Machine-learning estimates, not calculations

{"compound": "Fe (110)–NiSi (011) interface", "method": "ML-predicted r2SCAN+rVV10", "remark": "this method has passed no lab check, and failed one on pairs that react", "work of separation [J/m²]": 3.91}